ML estimates for possibly hypothetical materials.

When Mg3Be2Zn10Ni5Se20 (P-1) is calculated with ML-r2SCAN and r2SCAN+rVV10, the static dielectric constant is 10.4.

We ran ML-r2SCAN meta-GGA on ZnS(001) with an YIn3 overlayer and found that its interface energy is -0.42 J/m².

When Ru3Y on amorphous ZrO2 is calculated with ML-r2SCAN meta-GGA (remark: a learned potential made the glass), the unrelaxed work of separation is 3.35 J/m².

When the Zn0.125Mg0.875S0.6875Se0.3125/InGaP (In fraction 0.75) heterojunction, coherently strained to (001)-oriented GaAs is calculated with ML-HSE06+SOC (remark: this method failed a lab check), the hole barrier from the first layer into the second is -1.61 eV.

When the K2PtCl4(111) [P4/mmm]/CdS(110) [F-43m] heterointerface is calculated with ML-r2SCAN+rVV10 with HSE06 band edges, the valence offset (film less substrate) is -0.50 eV.

When the interface between Nb3Sn and ZrO2 is calculated with ML-r2SCAN meta-GGA (remark: a learned potential made the glass), the unrelaxed work of separation is 1.59 J/m².

We ran ML-r2SCAN+rVV10 on AcNaTeSe (R3m) and found that its hole mass is 1.17 m_e.

When amorphous Zr0.6Hf0.4O2 on Si is calculated with ML-r2SCAN with hybrid band edges (remark: a learned potential made the glass; this method failed a lab check), the electron barrier is 1.21 eV.

When the Ca3BAs3 (110) surface (P4/mmm) is calculated with ML-r2SCAN+rVV10, the ionization energy is 3.65 eV.

When intermetallic Nb4W3V2 (P-3m1) is calculated with ML-r2SCAN meta-GGA, the bulk modulus is 209 GPa.

We ran ML-r2SCAN meta-GGA on CaCs2SiTeSe6 (Cmce) and found that its bulk modulus is 18.0 GPa.

We ran ML-r2SCAN+rVV10 on Ge5SeS4 (P21/c) (at 300 K) and found that its isotopically pure lattice thermal conductivity is 3.4 W/(m K).

When AgGa10MnScCa2 (P4/nmm) is calculated with ML-r2SCAN meta-GGA, the plasma frequency is 4.13 eV.

When La2Ir2Al (C2/c) is calculated with ML-r2SCAN meta-GGA, the shear modulus is 27.8 GPa.

When the lead magnesium zirconium oxide PbMg2ZrO6 (R3) is calculated with ML-r2SCAN+U, the bulk modulus is 149 GPa.

We ran ML-r2SCAN+rVV10 with HSE06 band edges on P-3m1 Nd2O2Se(01-11) on I4mm Pb2ZrTiO6(110) [perovskite (100)] (remark: 4f levels left out) and found that its valence offset (film less substrate) is 1.05 eV.